Ge₄RuH₆ (R3̄m), at 300 K by ML-r2SCAN → κ_lat without phonon-isotope scattering 4.4 W/(m K)